Surrogate-model predictions for known or invented materials (not calculations)

Ama2 Sr2GeSe4(010) on Fm-3m CaS(100), fit 2 by ML-r²SCAN+rVV10 with HSE06 band edges => valence-band offset (Sr₂GeSe₄ minus CaS) 0.36 eV
Cmc21 BaZnF4(010) on I41/amd Mg2NF(001) by ML-r²SCAN+rVV10 with HSE06 band edges => valence-band offset (BaZnF₄ minus Mg₂NF) -4.56 eV
C2/m BiS2(10-1) on Fm-3m RbI(100) by ML-r²SCAN+rVV10 with HSE06 band edges => valence-band offset (BiS₂ minus RbI) 0.84 eV
indium sulfide (001)/barium hydride iodide (001) heterojunction by ML-r²SCAN+rVV10 with HSE06 band edges => valence-band offset (In₂S₃ minus BaHI) -0.38 eV
silver indium sulfide (101)/Gd₃NbO₇ (111) heterojunction by ML-r²SCAN+rVV10 with HSE06 band edges (remark: 4f levels left out) => valence-band offset (AgInS₂ minus Gd₃NbO₇) 1.69 eV
RbLuO₂ (0001)/CZTS (100) heterojunction by ML-r²SCAN+rVV10 with HSE06 band edges => valence-band offset (RbLuO₂ minus Cu₂ZnSnS₄) 0.32 eV
calcium carbonate (10-14)/KPrO₂ (10-14) heterojunction by ML-r²SCAN+rVV10 with HSE06 band edges (remark: 4f levels left out) => valence-band offset (CaCO₃ minus KPrO₂) -1.33 eV
P-3m1 MgO2H2(0001) on P4/nmm PbBrF(001) by ML-r²SCAN+rVV10 with HSE06 band edges => valence-band offset (MgO₂H₂ minus PbBrF) 2.07 eV